Machine-learning estimates, not calculations

[ML-predicted HSE06] wurtzite gallium(III) nitride (P6_3mc), complex of In substituting for Ga and the vanadium interstitial (remark: shallow levels aren't counted): transition level below conduction band (+3/+2) = 1.97 eV